Surrogate-model predictions

Q: What does ML-predicted HSE06 give for a vacancy left by a missing Se atom as a nearest neighbour of a single In atom replacing Zn in zinc-blende ZnSe?
A: The binding energy (positive if they attract) (between neutral defects) is 0.8 eV.

Q: What does ML-r2SCAN give for W on Al moving with a neighbouring V_Al in charge state 0 in Al2O3 [R-3c] (corundum)?
A: The long-range migration barrier is 2.95 eV.

Q: What does estimated HSE06 give for an extra F atom between lattice sites immediately neighbouring Be occupying one Hf site in monoclinic HfO2 [P21/c]?
A: The pair binding energy at total charge -3 is 0.06 eV.

Q: What does estimated HSE06 give for the F_As-Sr_In complex in CuAu-I ordered InGaAs2 [P-4m2] (an ordered alloy)?
A: The binding energy at E_F = the conduction band's bottom is 1.34 eV.

Q: What does estimated HSE06 give for a complex of Ca at a site normally held by Mg and the Sr_Mg substitutional defect at nearest-neighbour separation in rock-salt MgO?
A: The binding energy of the neutral pair is -0.04 eV.

Q: What does estimated HSE06 give for Ta at a Ga site beside Cl substituting for O in beta-Ga2O3 (remark: shallow levels aren't counted)?
A: The +2/+1 charge-state transition energy above the VBM is 3.21 eV.

Task: estimate the estimated HSE06 result for the nearest-neighbour pair of a single Te atom replacing N and the Li_i defect in beta-Si3N4 (remark: shallow levels aren't counted).
Answer: transition level below conduction band (+2/0) 2.23 eV

Q: What does ML-predicted HSE06 give for a Nb atom occupying a Ti site next to interstitial C in anatase (TiO2)?
A: The complex binding energy, Nb_Ti(+1) + C_i(+2) → Nb_Ti–C_i(+3) is -0.03 eV.

Task: estimate the ML-HSE06 result for the +1 state of mobile interstitial Cr in In2O3 [Ia-3] (bixbyite).
Answer: migration barrier 0.79 eV

Q: What does surrogate HSE06 give for a single Sn atom replacing Ga adjacent to W substituting for Ga in wurtzite GaN?
A: The binding energy evaluated at the conduction band's bottom is 0.12 eV.

Task: estimate the estimated HSE06 result for one Si atom in place of a host Zn atom and Ca occupying one Zn site side by side in wurtzite ZnO [P63mc].
Answer: complex binding energy with E_F at the valence band's top 0.14 eV

Q: What does ML-HSE06 give for the first-neighbour pair formed by Cl on the Te sublattice and substitutional Sr on the Zn site in cubic ZnTe?
A: The binding energy for Cl_Te(-1) + Sr_Zn(0) → Cl_Te–Sr_Zn(-1) is 0.71 eV.

Q: What does ML-predicted r2SCAN give for Ag_N with a neighbouring V_N in TaN [P-6m2] (WC-type)?
A: The diffusion barrier is 4.96 eV.

Task: estimate the estimated HSE06 result for Zn occupying one Ge site adjacent to the C-on-Ge substitution in α-Ge.
Answer: binding energy in the neutral charge state 0.4 eV

Task: estimate the ML-predicted r2SCAN result for Sb in interstitial configuration [+3] in ZrO2 [P42/nmc] (tetragonal).
Answer: migration barrier 1.83 eV

Task: estimate the surrogate HSE06 result for the Ti_Zr-K_i complex in HfZrO4 [Pc] (an ordered alloy) (remark: shallow levels aren't counted).
Answer: transition level above valence band (0/-1) 4.88 eV

Q: What does surrogate r2SCAN give for diffusing S interstitials in the +2 charge state in SiO2 [P3221] (α-quartz)?
A: The activation energy for migration is 0.95 eV.

Task: estimate the ML-estimated HSE06 result for the Mg_C-O_i complex in diamond.
Answer: binding energy (positive if they attract) (Mg_C(-1) + O_i(0) → Mg_C–O_i(-1)) 2.94 eV

Task: estimate the surrogate r2SCAN result for the +3 state of Y substituting Si and migrating via a Si vacancy in SiC [F-43m] (3C).
Answer: long-range migration barrier 5.6 eV

Q: What does ML-estimated HSE06 give for a complex of substitutional S on the Si sublattice and a Fe atom at an interstitial site in diamond cubic Si [Fd-3m] (remark: shallow levels aren't counted)?
A: The +1/0 ionization level above the VBM is 0.68 eV.

Q: What does ML-HSE06 give for the -1 state of vacancy-mediated Cl_P (V_P partner) in InP [F-43m] (zinc-blende)?
A: The hopping barrier for long-range diffusion is 2.27 eV.

Q: What does ML-HSE06 give for substitutional Ti on the Al site as a nearest neighbour of F on the As sublattice in zinc-blende AlAs?
A: The charge-conserving binding energy for F_As(+1) + Ti_Al(0) → F_As–Ti_Al(+1) is 1.02 eV.

Task: estimate the estimated DFT (r2SCAN) result for interstitial vanadium diffusion in BeO [#186] (wurtzite, net charge 0).
Answer: migration barrier 1.2 eV

Q: What does ML-estimated HSE06 give for nitrogen replacing an arsenic atom next to a nickel atom at an interstitial site in zinc-blende GaAs?
A: The reaction energy gain for N_As(0) + Ni_i(+1) → N_As–Ni_i(+1) is 0.14 eV.

Q: What does estimated HSE06 give for the O-on-Al substitution paired with the Sn_Al substitutional defect at nearest-neighbour distance in rhombohedral LaAlO3 [R-3c]?
A: The binding energy for O_Al(-1) + Sn_Al(+1) → O_Al–Sn_Al(0) is 0.37 eV.

Task: estimate the surrogate HSE06 result for the In-on-Al substitution paired with one Cl atom in an interstitial position at nearest-neighbour distance in wurtzite AlN (remark: shallow levels aren't counted).
Answer: ε(0/-1) above the valence band maximum 3.14 eV

Task: estimate the estimated HSE06 result for substitutional silicon on the molybdenum sublattice paired with substitutional zirconium on the molybdenum sublattice in 2H-MoS2 (remark: shallow levels aren't counted).
Answer: E(-1/-2) − E_VBM 0.21 eV

Q: What does estimated r2SCAN give for Ta-site Cd with an adjacent Ta vacancy in Ta [Im-3m] (bcc)?
A: The hopping barrier for long-range diffusion is 1.12 eV.

Task: estimate the ML-r2SCAN result for the Ag interstitial carrying total charge 0 in BAs (zinc-blende).
Answer: migration barrier 1.04 eV

Task: estimate the surrogate HSE06 result for Ge migration by the interstitial mechanism in Y3Al5O12 [Ia-3d] (garnet, charge +4).
Answer: migration barrier 1.44 eV

Task: estimate the ML-estimated r2SCAN result for the -3 state of diffusing N interstitials in GeO2 [P42/mnm] (rutile).
Answer: energy barrier for diffusion (excluding formation) 1.67 eV

Task: estimate the ML-estimated HSE06 result for the Hf_Y-La_Y complex in cubic Y2O3 [Ia-3] (remark: shallow levels aren't counted).
Answer: transition level above valence band (+1/0) 5.12 eV